Surrogate-model predictions

Task: estimate the ML-estimated HSE06 hybrid DFT result for the Ca–Se complex (Ca<sub>Zr</sub>–Se<sub>O</sub>) in monoclinic ZrO<sub>2</sub> (remark: shallow levels aren't counted).
Answer: trap level E<sub>t</sub> − E<sub>v</sub> (0/2-) 2.28 eV

Q: What does surrogate HSE06 hybrid DFT give for the S–Te complex (S<sub>Ge</sub>–Te<sub>Ge</sub>) in diamond-cubic Ge (remark: shallow levels aren't counted)?
A: The trap level E<sub>t</sub> − E<sub>v</sub> (2+/0) is 0.65 eV.

Task: estimate the ML-estimated HSE06 hybrid DFT result for the Si–Zn complex (Si<sub>O</sub>–Zn<sub>Zr</sub>) in ZrHfO<sub>4</sub> (Pc) (modeled as an ordered alloy) (remark: shallow levels aren't counted).
Answer: trap level E<sub>t</sub> − E<sub>v</sub> (2-/4-) 3.92 eV

Task: estimate the ML-HSE06 hybrid DFT result for Re on Sr's site next to Si on Sr's site in tetragonal SrTiO3 (I4/mcm) (remark: shallow levels aren't counted).
Answer: trap level E<sub>t</sub> − E<sub>v</sub> (3+/+) 2.93 eV